Estimates for ideal, clean interfaces

estimated r2SCAN+rVV10 run on film of orthorhombic Ru2Si(001) on cubic ScSb(100) finished: work of separation (WoS) = 2.15 J/m2
estimated r2SCAN+rVV10 run on film of α-Al(100) on tetragonal CuInSe2(110) (remark: this method failed a lab check: work of separation) finished: work of separation (WoS) = 0.85 J/m2